Approximate values from a learned model for possibly hypothetical materials.

- KAu6In4 (Cmmm), (131) surface plane: ML-r2SCAN+rVV10 γ_surf 0.74 J m-2
- a-PrYO3 in contact with 4H-SiC: ML-r2SCAN with hybrid band edges (remark: a learned potential made the glass; this method failed a lab check; 4f levels left out) ΔEc (barrier for electrons) -0.14 eV
- Am2H7IrBr2O7 (Cmcm): ML-DFT-r2SCAN E_form -1.56 eV per atom
- a-HfO2 with a crystalline Ti3HfC4 overlayer: ML-DFT-r2SCAN (remark: a learned potential made the glass) work per unit area to separate the interface without relaxation 1.82 J m-2
- Hf3Pt4Bi2Si2 (I-42m): ML-DFT-r2SCAN electron effective mass 0.39 mₑ
- YSc3GeSe6S2 (P-1): ML-DFT-r2SCAN (remark: without LO-TO splitting) maximum zone-center phonon frequency (no LO-TO splitting) 344 cm^-1
- PdBi2–arsenene monolayer interface: ML-r2SCAN+rVV10 energy per unit area to separate the interface into unrelaxed slabs 0.32 J m-2
- Mo3Si on diamond(111): ML-DFT-r2SCAN interfacial energy σ 3.69 J m-2
- KLiY2BeO5 (Cmcm): ML-DFT-HSE06 estimated band-gap energy 5.66 eV
- SiCl2 (P-3m1): ML-r2SCAN+rVV10 bulk modulus 16.1 GPa
- orthorhombic Pd3B(010)/hexagonal CaIn2P2(0001): ML-r2SCAN+rVV10 with HSE06 band edges (remark: this method failed a lab check) n-SBH 1.11 eV
- CsYF4 (P21/m): ML-DFT-r2SCAN bulk modulus 39.4 GPa
- Sn2Bi2AuSe2S (P4mm): ML-DFT-r2SCAN plasma energy ħω_p 4.09 eV
- Pb5Se6 (C2/m): ML-r2SCAN+rVV10 (remark: without LO-TO splitting) maximum zone-center phonon frequency (no LO-TO splitting) 153 cm^-1
- LaAlO3(10−10)/Bi(0001) interface: ML-r2SCAN+rVV10 with HSE06 band edges n-SBH 2.05 eV
- amorphous Ba53Si18Y17Hf12 oxide: ML-r2SCAN with HSE06's shift (remark: a learned potential made the glass; this method failed a lab check) estimated Tauc gap 5.03 eV
- Ba3Hf3Al2Zn2Se14 (Pnma): ML-DFT-r2SCAN electronic dielectric permittivity εel (r2SCAN meta-GGA) 6.62
- Cs2SbH (I4mm), H vacancy: ML-r2SCAN with HSE06 band edges (remark: further charges may be stable) ε(0/+) − Ev 0.56 eV
- Re-ended ReB2(0001)/Ag(001) interface: ML-r2SCAN+rVV10 (remark: this method failed a lab check) W_sep 2.84 J m-2
- ordoñezite (ZnSb2O6), neutral Sb vacancy, Sb-rich: ML-DFT-r2SCAN formation energy 11.70 eV
- Au6GaSn2 (Fmm2): ML-DFT-r2SCAN estimated band-gap energy 0.00 eV
- BaTeO4 (Pbcn), native Ba interstitial, in the growth that favours it most: ML-r2SCAN with HSE06 band edges (remark: further charges may be stable) defect formation energy E^f for a mid-gap Fermi level 2.38 eV
- SnSiAs2 (P2/m), (001) surface, from the bulk band edges: ML-DFT-HSE06 VBM depth below vacuum 5.28 eV
- Pbcn V2C(010) on P-6m2 InSe(0001): ML-r2SCAN+rVV10 with HSE06 band edges (remark: this method failed a lab check) n-SBH 0.48 eV